Compound, Space group, Case, Functional, Remark, Result
"AlGaSb (Al content 12.5%)/InAlAs (In content 25%) heterojunction, pseudomorphic on InAs(110)", -, -, ML-HSE06 + spin-orbit coupling, this method failed a lab check, hole barrier from the first layer into the second 0.79 eV
W3OS5, Cm, -, ML-r2SCAN, -, shear modulus 34.5 GPa
Ti4CSb2P, P-3m1, (01-11) surface plane, ML-r2SCAN, -, surface energy 1.21 J/m²
stack with a mixed oxide of beryllium (75%) and terbium (25%) between amorphous SiO2 and amorphous HfO2, -, -, ML-r2SCAN, a learned potential made the glass; this method failed a lab check; the HfO2 is largely crystalline, threshold shift -0.086 V